ML estimates for materials that may not exist (not calculations).

ML-DFT (r2SCAN) run on Sb₃N₅ [C2/c] finished: ionic permittivity = 14.7
ML-DFT (r2SCAN) run on Al₄CaO₇ [C2/c] finished: ionic permittivity = 5.3
ML-DFT (r2SCAN) run on CuYSrSe₃ [Cmcm] finished: ionic permittivity = 8.3
ML-r2SCAN+U and HSE06 run on SrCaCu2O4 [P4/mmm] finished: ionic permittivity = 8.5
ML-DFT (r2SCAN) run on TiCa₂O₄ [Fd-3m] finished: ionic permittivity = 7.9
ML-DFT (r2SCAN) run on CdSi6WO13 [P21] finished: ionic permittivity = 3.39
ML-r2SCAN and r2SCAN+rVV10 run on PbTlI₃ [P-42m] finished: ionic permittivity = 19.4
ML-DFT (r2SCAN) run on Y₂O₂Se [I4/mmm] finished: ionic permittivity = 17.7
ML-r2SCAN and r2SCAN+rVV10 run on CdRbBr₃ [P6₃/mmc] finished: ionic permittivity = 6.4
ML-DFT (r2SCAN) run on SrDyVAgS4 [P21/m] finished: ionic permittivity = 9.6
ML-r2SCAN and r2SCAN+rVV10 run on MgPb₃S₄ [I-43m] finished: ionic permittivity = 88
ML-r2SCAN and r2SCAN+rVV10 run on RbSb [P2₁/c] finished: ionic permittivity = 2.89
ML-r2SCAN and r2SCAN+rVV10 run on Mg₅BaAs₄ [P-3m1] finished: ionic permittivity = 11.5
ML-DFT (r2SCAN) run on SnPt₂Hf₂Ge [Pm] finished: ionic permittivity = 3.85
ML-DFT (r2SCAN) run on AlMgNaF₆ [P321] finished: ionic permittivity = 3.12
ML-DFT (r2SCAN) run on Hg2SnSiP4 [I-4] finished: ionic permittivity = 5.1